Machine-learning estimates (not simulated directly):

[ML-r2SCAN] antimony(III) sulfide (001) surface (Pnma), from the bulk band edges: ionization energy = 5.6 eV
[ML-HSE06] tristrontium diphosphide (101) surface (I4̄2d), from the bulk band edges: ionization energy = 3.1 eV
[ML-r2SCAN] potassium scandium double molybdate (0001) surface (P3̄m1), from the bulk band edges: ionization energy = 7.0 eV
[ML-r2SCAN] FeS2 (Pnnm), (101) surface, from the bulk band edges: ionization energy = 5.1 eV